LiCu3Al4Te8 in R-3m / ML-r2SCAN meta-GGA / Poisson's ratio 0.290
Mn2CoVO6 in No. 146 / ML-r2SCAN+U / Debye temperature from the mean phonon frequency 691 K
NiPdRu2 in No. 12 / ML-r2SCAN meta-GGA / speed of longitudinal sound waves 5.93 km/s
LaMo3O9 in P42/nmc / ML-r2SCAN meta-GGA / θCW 67 K
CaCo2 in P-3 / ML-r2SCAN meta-GGA / ε2^inter(2 eV) 16.8
Sc5Pt6Al in No. 71 / ML-r2SCAN meta-GGA / ε2^inter(1.25 eV) 15.1
MoAsS in No. 31 / ML-r2SCAN meta-GGA / RMS Fermi velocity 3.59 ×10⁵ m/s
Mo2Co3Zn2 in R-3m / ML-r2SCAN meta-GGA / bulk modulus of elasticity 165 GPa
Be2PN3 in Cmc21 / ML-r2SCAN, of the electrons alone, at long wavelengths / linear birefringence 0.047
LaRhPdZn2 in No. 129 / ML-r2SCAN meta-GGA / lowest bulk plasmon energy 11.5 eV
MgAu5Sn in No. 123 / ML-r2SCAN meta-GGA / imaginary part of the relative permittivity at 633 nm 11.3
LaPd2AlSn in No. 129 / ML-r2SCAN meta-GGA / E_coh per atom 4.67 eV/atom
Mn3Tl in No. 221 / ML-r2SCANh / μ_0M_s 0.061 T
Pt10Rh10WN3 in No. 180 / ML-r2SCAN meta-GGA / spectral width of the indefinite-permittivity range 0.000 eV
KMg4V3O12 in R-3 / ML-HSE06 hybrid DFT / bandgap calculated with spin–orbit coupling (SOC) 4.84 eV
CsLiZr2UTe3Se4 in C2/m / ML-r2SCAN+rVV10 / formation energy with SOC -1.40 eV/atom
CaRh2TeS6 in No. 12 / ML-r2SCAN+rVV10 / estimated minimum direct energy gap 0.86 eV
Ca2Cr2Zn3 in No. 12 / ML-r2SCAN meta-GGA / elastic constant C44 47.8 GPa
SrAl2Ga5Pt5 in No. 216 / ML-r2SCAN meta-GGA / ε2^inter(5 eV) 6.99
ZrV2O6 in No. 29 / ML-r2SCAN+U+rVV10 shifted to the HSE06 gap / optical birefringence at 589 nm 0.29
MnTi15Si8O56 in No. 146 / ML-r2SCAN meta-GGA / μ_0M_s 0.033 T
Y3PtO7 in Cmcm / ML-r2SCAN meta-GGA / formation energy with SOC -2.87 eV/atom
MgNiFe2Mo2O8 in No. 12 / ML-r2SCAN+U / ferromagnetic stabilization energy relative to the lowest competing magnetic order -205 meV per magnetic atom
Cs4TlBr6 in No. 148 / ML-r2SCAN shifted to the HSE06 gap + spin-orbit coupling / static refractive index n(0) 1.93
Mg2AsPd9 in No. 123 / ML-r2SCAN meta-GGA / ε2^inter(1.5 eV) 30.5
BaSr2CaSe4 in No. 10, temp. 300 K / ML-r2SCAN+rVV10 / κ_lat (c axis) 5.0 W/(m K)
Al5SnP4 in R3m / ML-r2SCAN meta-GGA / density 2.88 g cm⁻³
Ca2NF (calcium nitride fluoride) in No. 227, point defect O_N / ML-HSE06 hybrid DFT (remark: further charges may be stable) / charge-state transition level (+/0) under the CBM 0.34 eV
Bi2NiO4 in No. 130 / ML-r2SCAN meta-GGA / valence-band separation Ev1 − Ev2 within the VBM spin channel 0.003 eV
Zr2RhZn2Ga6 in P4/mmm / ML-r2SCAN meta-GGA / ρ·λ 15.7 ×10⁻¹⁶ Ω m²
Ba3W2O9 in No. 167 / ML-r2SCAN shifted to the HSE06 gap / estimated offset of the absorption onset above the band gap 0.112 eV
SrNi5Si2 in Immm / ML-r2SCAN meta-GGA / ε2^inter(3 eV) 8.7